# A fitted model's guesses for known or invented materials (not calculations)

crystal  functional  remark  static dielectric constant
ZrO2-Al2O3-La2O3 glass (molar ratio 73.4:16.5:10.1)  ML-r2SCAN  a learned potential made the glass  20.4
Se76Ge18As6 glass  ML-r2SCAN  a learned potential made the glass  8.1
SiO2-In2O3 glass (molar ratio 85.1:14.9)  ML-r2SCAN  a learned potential made the glass  6.08
P2O5-Al2O3-ZrO2-SiO2 glass (molar ratio 57.9:17.5:17.5:7)  ML-r2SCAN  a learned potential made the glass  5.39
Si0.16B0.53N0.18H0.13 glass (2.615 g/cc)  ML-r2SCAN  a learned potential made the glass  14.4
BaO-La2O3-Nb2O5 glass (molar ratio 70.1:18.2:11.7)  ML-r2SCAN  a learned potential made the glass  18.6
Hf0.43Zr0.4Ti0.17O0.86N0.76 glass  ML-r2SCAN  a learned potential made the glass  28.0
amorphous Cu55La30Si15 oxide  ML-r2SCAN  a learned potential made the glass  15.9
Ta2O5-ZnO glass (38.7 mol% ZnO, balance Ta2O5)  ML-r2SCAN  a learned potential made the glass  18.3
ZrO2-La2O3-TiO2 glass (molar ratio 51.2:19:29.8)  ML-r2SCAN  a learned potential made the glass  24.5
amorphous S49Si28La23 oxide  ML-r2SCAN  a learned potential made the glass  7.6
amorphous Ta42Nb41Bi17 oxide  ML-r2SCAN  a learned potential made the glass  22.4
Te45Se30Si17Ga8 glass  ML-r2SCAN  a learned potential made the glass  12.7
Se48Ga26Si26 glass  ML-r2SCAN  a learned potential made the glass  11.6
ZrO2-Ta2O5-SiO2 glass (molar ratio 57.7:22.7:19.6)  ML-r2SCAN  a learned potential made the glass  17.1
Si0.35H0.65 glass (1.882 g/cc)  ML-r2SCAN  a learned potential made the glass  7.27